## orthorhombic mercury cadmium telluride HgCd2Te3 (010) surface in Imm2, #44
ML-DFT (r2SCAN) results
ionization potential: 5.4 eV

## AlGaAs (Al fraction 0.3125)/In0.0625Al0.9375As0.0625P0.9375 interface on Si0.5Ge0.5(001)
ML-HSE06+SOC results
remark: this method failed a lab check
hole barrier from the first layer into the second: 0.8 eV

## tetragonal intermetallic RaScSn in P4/nmm, #129
ML-r2SCAN, quasi-harmonic to first order results
mean linear thermal expansion at 300 K by r2SCAN: 14 10⁻⁶/K

## glassy Al0.74Si0.22Ti0.04O1.63
ML-DFT (r2SCAN) results
remark: a learned potential made the glass
static dielectric constant: 8

## tetragonal strontium palladium tin germanide SrPd4SnGe2 in P4/mmm, #123
ML-DFT (r2SCAN) results
plasma frequency: 5.3 eV

## RuAl(110)/Sr-terminated SrVO3(001) (cubic perovskite structure)
ML-r2SCAN+rVV10 results
remark: this method failed a lab check
work of separation: 1.1 J/m²

## trigonal barium cadmium niobate in P-3c1, #165
ML-DFT (r2SCAN) results
shear modulus: 58 GPa

## orthorhombic sodium strontium gallium oxide NaSrGaO3 in Pna21, #33
ML-DFT (r2SCAN) results
shear modulus: 37 GPa

## orthorhombic intermetallic AuBe2 in Pnma, #62
ML-DFT (r2SCAN) results
estimated band gap: 0.0 eV

## Pmc21 InGaN2(100) [wurtzite (11-20)] on Pnma SnS(100)
ML-r2SCAN+rVV10 results
remark: this method failed a lab check
work of separation: 1.1 J/m²

## Ba0.5Sr0.5TiO3/Ba0.5Ca0.5TiO3 on YLuO3(001)
an ML model of a dielectric-dependent hybrid+SOC results
remark: this method failed a lab check
electron barrier from the first layer into the second: 0.0 eV

## cubic intermetallic CaMgZnAl in F-43m, #216
ML-DFT (r2SCAN) results
estimated band gap: 0.0 eV